README: all listed values are machine-learned estimates of what the stated method would give and should not be cited as calculations or measurements. Some random noise has been added.

For the interstitial detachment energy (cost of moving the added interstitial far from the cluster, all species neutral) of a single O interstitial bound to a complex of one vacancy and four Al on adjoining lattice sites in Si, ML-estimated HSE06 yields about 3.80 eV.
Modelling CuAu(101) deposited over 8.9e14 N atoms per square centimetre on TiSi2(111) (C54 structure) (remark: not checked against measurements) with ML-estimated r2SCAN, one finds that the relaxed separation energy per unit area is 1.3 J/m².
Using ML-estimated r2SCAN, we find that the dopant segregation energy (positive if the dopant prefers the semiconductor interior to every interface site) for interstitial Cu at the junction of Nb3Ir and Si(111) (remark: an idealized interface) is -1.4 eV.
The table lists the ML-estimated r2SCAN energy of segregation (dopant at the optimal interface site minus dopant in the semiconductor) for interstitial Cl at the boundary between Ge(001) and a film of TaPd3 (remark: an idealized interface) as about -2.19 eV.
The ML-estimated HSE06 number for the defect-defect binding energy of a single vanadium interstitial with the P_C substitutional defect as its nearest neighbour in 4H-SiC (remark: all defects neutral) is 1.0 eV.
As for C on the Si sublattice at the Si(001) face beneath a layer of BaSi6 (remark: an idealized interface), the segregation energy with ML-estimated r2SCAN comes out at 0.3 eV.
For Ru substituting for Mo and Cl at a site normally held by S side by side in bulk 2H-MoS2, the ML-estimated HSE06 binding energy (cost of moving the two defects far apart, all species neutral) is 1.32 eV.
The ML-estimated r2SCAN functional places the interfacial segregation energy for Mg substituting for Si at the interface between amorphous HfO1.22N0.52 and SiGe(001) (remark: an idealized interface; a learned potential made the glass) at -1.5 eV.
When a film of Ta(110) on rock salt-type TiN(001) with a sheet density of 5.6e14 Cl atoms per cm² at the interface (remark: this method has passed no lab check, and failed one on pairs that react) is treated with ML-estimated r2SCAN+rVV10, the work of separation is about 0.49 J/m².
